crystal  space group  method  density [g cm⁻³]
Y2Sc6Ti3Se12  R3m  ML-r²SCAN  5.15
K2Na2ThO4  C2/m  ML-r²SCAN  4.14
CsAg(BF4)2  P-3m1  ML-r²SCAN  3.50
Ba6Mg2TaFeN8  C2/c  ML-r²SCAN  5.76
palladium germanide Pd5Ge  C2/m  ML-r2SCAN+rVV10  11.3
Re3SiC  Cmcm  ML-r²SCAN  15.9
Zn4Cu6Ag11Au2 intermetallic  Cm  ML-r²SCAN  10.6
magnesium manganese niobium nitride Mg2MnNbN4  P2/m  ML-r²SCAN  5.15
MgCrAgWO6  P1  ML-r2SCAN+U  6.86
Ta5Ru6Zn intermetallic  Immm  ML-r²SCAN  14.3
Mg3CdO4  P-43m  ML-HSEsol  4.00
Ga4Ni5Ir2Pt5 intermetallic  C2/m  ML-r²SCAN  15.1